Machine-learning estimates

Q: What does ML-HSE give for chlorine on the selenium site in Ho5O2NSe4 in C2/m, no. 12 (remark: further charges may be stable; 4f levels left out)?
A: The charge-state transition level (0/+) referenced to the VBM is 2.56 eV.

Q: What does ML-r²SCAN with HSE06 band edges give for zinc on the tin site in Mg2Sn in Fm-3m, no. 225 (remark: further charges may be stable)?
A: The charge-state transition level (0/+) referenced to the VBM is 0.01 eV.

Q: What does ML-HSE give for interstitial Br in CuHgSeBr in Pmma (remark: further charges may be stable)?
A: The charge-state transition level (0/+) referenced to the VBM is 0.42 eV.

Task: estimate the ML-r²SCAN with HSE06 band edges result for nickel on the silicon site in Ba2Ca2Mg9Si7 in P-4, no. 81 (remark: further charges may be stable).
Answer: charge-state transition level (0/+) referenced to the VBM 0.11 eV

Task: estimate the ML-HSE result for N on Se's site in Sb2SiSe7 in P31m (remark: further charges may be stable).
Answer: charge-state transition level (0/+) referenced to the VBM 0.24 eV

Task: estimate the ML-HSE result for phosphorus on the nitrogen site in Ca3ScN3 in P2_1/c, no. 14 (remark: further charges may be stable).
Answer: charge-state transition level (0/+) referenced to the VBM 0.56 eV

Task: estimate the ML-r²SCAN with HSE06 band edges result for Cl on S's site in NaErS2 in R-3m (remark: further charges may be stable; 4f levels left out).
Answer: charge-state transition level (0/+) referenced to the VBM 3.18 eV

Q: What does ML-HSE give for fluorine on the oxygen site in ScTaO4 in C2/c, no. 15 (remark: further charges may be stable)?
A: The charge-state transition level (0/+) referenced to the VBM is 4.59 eV.

Q: What does ML-r²SCAN with HSE06 band edges give for iridium on the tin site in Cu2CdSnSe2S2 in C2, no. 5 (remark: further charges may be stable)?
A: The charge-state transition level (0/+) referenced to the VBM is 0.47 eV.

Task: estimate the ML-DD-RSH-CAM result for a vacancy on the oxygen sublattice in MgTa2O6 in P-31m, no. 162 (remark: further charges may be stable).
Answer: charge-state transition level (0/+) referenced to the VBM 5.01 eV

Task: estimate the ML-r²SCAN with HSE06 band edges result for interstitial H in Cu2O in Pn-3m (remark: further charges may be stable).
Answer: charge-state transition level (0/+) referenced to the VBM 0.75 eV

Q: What does ML-r²SCAN with HSE06 band edges give for Ga vacancy in InGaN2 in Pmc21 (remark: further charges may be stable)?
A: The charge-state transition level (0/+) referenced to the VBM is 1.37 eV.